Estimates for ideal, clean interfaces

PtCoO2(11−20) (delafossite type) with a Pt(111) overlayer
functional: ML-estimated r²SCAN+rVV10
remark: this method has passed no lab check, and failed one on pairs that react
reversible work per unit area to separate the interface into two free surfaces: 2.46 J/m2

Fm-3m Pt(100) on I4/mmm La2O2Te(102)
functional: ML-estimated r²SCAN+rVV10
remark: this method failed a lab check: work of separation
work per unit area to separate the interface into two free surfaces: 1.64 J/m2